# Neural-network predictions for possibly hypothetical materials

FeGaO6Te (#163); ML-DFT-HSE06; electronic permittivity: 4.50
amorphous Hf87Zr10Y3 oxide; ML-r²SCAN+rVV10 (remark: a learned potential made the glass); Young's modulus: 150 GPa
Mg5Na10S8Se12Si5 (#5), (26-1) slab, from the bulk band edges; ML-DFT-r2SCAN; ionization potential: 5.60 eV
Pt(001) in contact with Sb2O3(100) (valentinite type); ML-r²SCAN+rVV10 with HSE06 band edges; electron barrier: 1.75 eV
Al2Ca3Ge2Rh2Tl4 (#157), (10-10) slab; ML-DFT-r2SCAN; work function: 3.44 eV
As2BaCsLiO7 (#14); ML-DFT-HSE06; predicted band gap: 5.84 eV
cobalt zinc sulfide CoZnS2 (#33), S_Co defect; ML-DFT-HSE06 (remark: further charges may be stable); transition level above valence band (+1/0): 0.60 eV
melt-quenched amorphous SiO2-Sc2O3-Ta2O5 (20.4 mol% Sc2O3 and 15.6 mol% Ta2O5, balance SiO2); ML-DFT-r2SCAN (remark: a learned potential made the glass); formation energy: -3.12 eV/atom
titanium gold boride Ti4AuB7 (#164), V_Au^{0} defect, gold-rich environment; ML-DFT-PBEsol; formation energy: 0.81 eV
lanthanum aluminum telluride La2AlTe (#59); ML-r²SCAN+rVV10; plasma frequency: 2.28 eV
intermetallic CaYPt10 (#47); ML-DFT-r2SCAN; predicted band gap: 0.00 eV
a-Co34Fe31B18P17; ML-DFT-r2SCAN (remark: a learned potential made the glass); density: 7.23 g/cm³
Co2Ge3O8 (C2/m), (151) surface, from the bulk band edges; ML-DFT-HSE06; ionization potential: 7.51 eV
Rh(001) in contact with B-terminated HfB2(0001) (aluminium diboride type); ML-r²SCAN+rVV10 (remark: this method failed a lab check); work of separation: 5.68 J/m²
C20H10La2O18 (#130); ML-r²SCAN+rVV10; shear modulus: 17.3 GPa
melt-quenched amorphous Ta2O5-Lu2O3 (39 mol% Lu2O3, balance Ta2O5); ML-DFT-r2SCAN (remark: a learned potential made the glass); static dielectric constant: 16.8
ordered Ba0.2Ca0.8Zn (#123); ML-DFT-r2SCAN; formation energy: -0.19 eV per atom
scandium vanadium telluride Sc5V2Te12 (#111); ML-r²SCAN+rVV10; formation energy: -1.03 eV per atom
KScSnBr6 (P-31c); ML-r²SCAN+rVV10; mean electron effective mass: 15.1 electron masses
AsGeTa3Zr3 (#156); ML-DFT-r2SCAN; bulk modulus: 156 GPa
intermetallic La2IrAg (#62), (101) slab; ML-DFT-r2SCAN; work function: 2.66 eV
melt-quenched amorphous SiO2-TiO2-BaO (29 mol% TiO2 and 23 mol% BaO, balance SiO2); ML-r²SCAN+rVV10 (remark: a learned potential made the glass); Young's modulus: 64 GPa
ordered Ge0.125Si0.875O2 (#71); ML-HSE06 with spin-orbit coupling where it matters, over all directions; mean electron effective mass: 0.49 electron masses
Cmcm TiSi2(010) on R-3m CuRhO2(11-20); ML-r²SCAN+rVV10 with HSE06 band edges (remark: this method failed a lab check); electron barrier: 1.18 eV